Machine-learning estimates, not calculations

surrogate HSE run on theta-aluminum oxide (space group C2/m), F–B defect pair (F_O–B_Al) finished: E_bind for B_Al⁰ + F_O¹⁺ → (B_Al–F_O)¹⁺ (positive if bound) = 0.55 eV
ML-predicted HSE run on monoclinic HfO2 (space group P21/c), Cu on Hf's site next to Sc on Hf's site finished: E_bind for Cu_Hf¹⁺ + Sc_Hf⁰ → (Cu_Hf–Sc_Hf)¹⁺ (positive if bound) = 0.76 eV
estimated HSE run on diamond cubic silicon (space group Fd-3m), interstitial vanadium atom paired with substitutional Se finished: E_bind for Se_Si¹⁺ + vanadiumᵢ¹⁺ → (Se_Si–vanadiumᵢ)²⁺ (positive if bound) = 0.45 eV
estimated HSE run on α-quartz silicon dioxide, S–P defect pair (S_O–P_Si) finished: E_bind for EF at the VBM (positive if bound) = -1.33 eV